1. non-crystalline AlZrSiON (18.2 at.% Al, 15.3 at.% Zr, 6.9 at.% Si, 35.8 at.% O and 23.9 at.% N): ML-DFT (r2SCAN) (remark: a learned potential made the glass) static dielectric constant 15.5